Surrogate-model predictions

Q: What does ML-predicted HSE06 give for B on Zn's site next to O on Zn's site in wurtzite ZnO in P63mc (remark: shallow levels aren't counted)?
A: The (0/-) charge transition level below the CBM is 0.52 eV.

Task: estimate the ML-estimated HSE06 result for a Mg dopant on a Hf site adjacent to F at an interstitial site (Mg_{Hf}–F_{i}) in ordered Hf0.5Zr0.5O2 in Pc, No. 7 (long-range-ordered alloy) (remark: shallow levels aren't counted).
Answer: (-/3-) charge transition level below the CBM 3.77 eV

Task: estimate the ML-HSE06 result for a Be dopant on a Ga site adjacent to Cr at an interstitial site (Be_{Ga}–Cr_{i}) in beta-Ga2O3 (remark: shallow levels aren't counted).
Answer: (3+/2+) charge transition level below the CBM 3.67 eV

Task: estimate the ML-predicted HSE06 result for a substitutional Pt dopant adjacent to Cl at an interstitial site (Pt_{Si}–Cl_{i}) in diamond cubic Si in Fd-3m, No. 227 (remark: shallow levels aren't counted).
Answer: (+/0) charge transition level below the CBM 0.56 eV

Q: What does ML-HSE06 give for an Al dopant on a Sn site adjacent to F at an interstitial site (Al_{Sn}–F_{i}) in rutile SnO2 (remark: shallow levels aren't counted)?
A: The (+/0) charge transition level below the CBM is 2.56 eV.

Task: estimate the estimated HSE06 result for C on O's site next to interstitial K in wurtzite BeO in P63mc (remark: shallow levels aren't counted).
Answer: (0/-) charge transition level below the CBM 5.43 eV

Q: What does surrogate HSE06 give for C on O's site next to S on O's site in HfO2 in Pca21 (remark: shallow levels aren't counted)?
A: The (8+/6+) charge transition level below the CBM is 5.24 eV.

Q: What does ML-predicted HSE06 give for Cl on C's site next to Sn on Si's site in 4H-SiC in P63mc (remark: shallow levels aren't counted)?
A: The (3+/2+) charge transition level below the CBM is 1.51 eV.

Task: estimate the ML-HSE06 result for a missing Ga atom adjacent to vanadium at an interstitial site in wurtzite GaN (remark: shallow levels aren't counted).
Answer: (-/2-) charge transition level below the CBM 0 eV

Q: What does ML-predicted HSE06 give for a N dopant on an O site adjacent to a N dopant on an O site (NO–NO) in zircon (ZrSiO4) (remark: shallow levels aren't counted)?
A: The (0/2-) charge transition level below the CBM is 3.2 eV.

Task: estimate the surrogate HSE06 result for a Zn dopant on an In site adjacent to K at an interstitial site (Zn_{In}–K_{i}) in bixbyite In2O3 (remark: shallow levels aren't counted).
Answer: (+/0) charge transition level below the CBM 2.15 eV

Q: What does ML-HSE06 give for Si on Zn's site next to a vacancy of Zn in zinc-blende ZnSe in F-43m (remark: shallow levels aren't counted)?
A: The (+/0) charge transition level below the CBM is 2.29 eV.